Estimates, from a fitted model

Columns: ML-estimated polycrystalline shear modulus [gigapascals]; ML-estimated highest phonon frequency [cm⁻¹]
SrH₄SO₆ 15.2 2885
TeAs₂ [P4/nmm, no. 129] 25.0 216
RbCo₁₀ 52 319
NdAl₆Ni₈Pt 69 395
SnSe₁.₅O₀.₅ 19.0 539
Ho₂DyIn₆C₃ 45.6 453
Na₄C 7.3 418
Cs1.59K0.41 [Im-3m] 0.85 145
CaMg(PdO₃)₂ [R-3, no. 148] 72 645
Ca2YCu3O7 66 621
Cs₃SnF₇ 10.5 517
TaPt₀.₂₄₇₅C₀.₇₄₂₅ 145 678
ZrMn₃V₂Ga 72 322
Mg₅Si₃ 47.0 304
Ag₃TiF₇ 10.7 614
TiFeAs₁.₈P₀.₂O₈ 42.1 1013
Al3Rh5 89 363
BaV₂SiGe₃ 57 389
Mn2Al0.8Ga0.2B2 103 825
TiGe [Fm-3m, no. 225] 74 322
VO₀.₉₅S₀.₀₅ 100 520
Fe₂Ag 47.1 265
CaHo₂Al₂O₇ 110 763
K₃Co₄F₁₂ 32.9 475
BaCdGeS₄ 17.6 422
Fe₃Al₂Ge₃O₁₂ 84 871
PrOsSi2C 83 660
K₀.₉Rb₀.₁C₂N₃ 9.3 2411
Y₀.₉₉Ca₀.₀₁CrO₃ 107 702
Pd₀.₈Ni₀.₂ 57 235
DyAgPbW 41.8 195
Li₂InSi 25.5 399